Estimated by a model fitted to DFT

estimated HSE06 gives the Ba_Hf-Mn_i complex in monoclinic HfO2 a binding energy (positive if they attract) (Ba_Hf(-2) + Mn_i(-1) → Ba_Hf–Mn_i(-3)) of -0.07 eV.

ML-predicted HSE06 predicts that a nearest-neighbor pair of interstitial Li and F at a C site in 4H-SiC has a binding energy, neutral complex from neutral partners of 2.32 eV.

surrogate HSE06 gives Al occupying one Zr site in the first coordination shell of an extra K atom between lattice sites in monoclinic ZrO2 a binding energy for E_F pinned at mid-gap of 0.97 eV.

ML-estimated HSE06 predicts that the Mg_Al-W_Al complex in α-Al2O3 has a E_B (neutral) of 5.03 eV.